Machine-learning estimates for real and hypothetical materials (not first-principles results):

Sc2Ce2C2NCl2 [P-3m1, trigonal] by ML-r²SCAN -> shear modulus μ 39.9 GPa
Zr5Ta2CoSnPd2O20 [P1, triclinic] by ML-HSE06 -> predicted band gap 2.21 eV
YV5O14 [C2/c, monoclinic], calculated at 300 K by ML-r²SCAN -> lattice thermal conductivity κ_pure of isotopically pure material 1.34 W m⁻¹ K⁻¹
TbMgB5O10 [P21/c, monoclinic], magnesium interstitial by ML-HSE06 (remark: further charges may be stable; 4f levels left out) -> donor level (1+/0) above E_v 6.28 eV
Si0.0625Ge0.9375/Ge0.9375Sn0.0625 on Si(001) by ML-HSE06 with spin–orbit coupling (remark: this method failed a lab check) -> valence band step from Ge0.9375Sn0.0625 to Si0.0625Ge0.9375 -0.21 eV
two-layer Li2CrSe4 by ML-r²SCAN+rVV10 (remark: this method failed a lab check) -> work of adhesion (W_ad) 0.302 J/m2
Mn4GaC2P [P-6m2, hexagonal] by ML-r²SCAN -> predicted band gap 0.00 eV
Zr3Si8Ni12Pd9 [Fdd2, orthorhombic] by ML-r²SCAN, from the Fermi surface -> mean free-carrier plasma frequency ω_pl 2.17 eV
Y2V8In24Ga3Sn3 [Im-3, cubic] by ML-r²SCAN -> B_0 69 GPa
RbCuPS4(001) [I4/mcm, tetragonal] by ML-r²SCAN+rVV10 -> surface energy γ 0.20 J/m2
monolayer TiS3 on Al(110) by ML-r²SCAN+rVV10 with HSE06 band edges (remark: this method failed a lab check) -> n-SBH 0.12 eV
a-SiO2/(Sc,Na)O_x/a-HfO2 (Sc:Na = 75:25 in the interlayer) by ML-r²SCAN (remark: a learned potential made the glass; this method failed a lab check; the HfO2 is largely crystalline) -> V_th shift -0.622 V
AuAsO4 [C2/c, monoclinic], vacancy-mediated gold self-diffusion, ion charge: 3, path: the easiest by ML-HSE06 on a learned potential's paths -> E_m 1.88 eV
Sr2NdTaO6 [P21/c], (100) surface by ML-RPBE -> C adsorption energy (RPBE) 4.49 eV
amorphous SiO2/HfO2 with an oxide layer of 75% U and 25% Ti by ML-r²SCAN (remark: a learned potential made the glass; this method failed a lab check; the HfO2 is largely crystalline) -> V_th shift -0.231 V
KNiIrF6 [Imma, orthorhombic] by ML-r²SCAN+U -> shear modulus μ 22.5 GPa
CaAlZr4 [Pmma, orthorhombic] by ML-r²SCAN -> shear modulus μ 37.2 GPa
Bi6S2O15 [Ccc2] by ML-r²SCAN (remark: without LO-TO splitting) -> highest optical phonon frequency at Γ 1150 cm-1
Ca6Ni3Sn12PdAu2 [I-42d, tetragonal] by ML-r²SCAN -> B_0 64 GPa
SrSF [Cmce, orthorhombic], fluorine vacancy, under the most favorable growth conditions for the defect by ML-r²SCAN with HSE06 band edges (remark: further charges may be stable) -> formation energy for E_F in the middle of the band gap 1.22 eV
GeP (germanium phosphide) [C2/m, monoclinic], potassium in an interstitial position by an ML model of the study of a defect (r²SCAN+rVV10, against HSE06's band edges) (remark: further charges may be stable) -> defect formation energy (DFE) with E_F at the center of the band gap, under defect-favoring growth conditions 2.92 eV
Rb2AgAsCl6 [Fm-3m, cubic] by ML-HSE06 -> predicted band gap 1.94 eV
TiBi2(110) [I4/mmm, tetragonal] by ML-r²SCAN -> E_vac − E_F 4.14 eV
Pb5HfO8 [P2/m] by ML-r²SCAN -> high-frequency dielectric constant 5.49